Formula & Space group & Method & Remark & Highest Γ-point phonon frequency [cm⁻¹] \\
\hline
CaCrF5 & C2/c & ML-r²SCAN+U & without LO-TO splitting & 635 \\
AlCa$_{2}$GaO$_{5}$ & Ima2 & ML-r2SCAN meta-GGA & without LO-TO splitting & 822 \\
LuMgS$_{3}$Zn & R3m & ML-HSEsol & without LO-TO splitting & 359 \\
bismuth antimonate & Pnna & ML-r2SCAN meta-GGA & without LO-TO splitting & 773 \\
Ca$_{3}$Ga$_{3}$Ge$_{2}$O$_{14}$Ta & P321 & ML-r2SCAN meta-GGA & without LO-TO splitting & 854 \\
InO$_{5}$SbSr$_{2}$ & Cmc2$_{1}$ & ML-r²SCAN+rVV10 & without LO-TO splitting & 634 \\
SrCaLa8Si6O26 & P3 & ML-r2SCAN meta-GGA & without LO-TO splitting & 991 \\
Am5Ti2O12 & C2/m & ML-PBEsol+U & without LO-TO splitting & 651 \\
MnO$_{6}$Pd$_{2}$ & P-31m & ML-r²SCAN+rVV10 & without LO-TO splitting & 592 \\
DyFTe & P6$_{3}$/mmc & ML-r2SCAN meta-GGA & without LO-TO splitting & 328 \\
Ca$_{2}$CoN$_{7}$Sr$_{2}$W & P1 & ML-r2SCAN meta-GGA & without LO-TO splitting & 1035 \\
zinc pyroarsenate & C2/m & ML-r²SCANh & without LO-TO splitting & 980 \\
Ca2GeO4 & Pnma & ML-r2SCAN meta-GGA & without LO-TO splitting & 777 \\
Tl4CdPu3O12 & Im-3m & ML-r²SCAN+U & without LO-TO splitting & 662 \\
Cd$_{2}$MgSb$_{2}$ & I4$_{1}$/acd & ML-r2SCAN meta-GGA & without LO-TO splitting & 230 \\
Ba$_{5}$OS$_{4}$ & I4 & ML-r²SCAN+rVV10 & without LO-TO splitting & 261 \\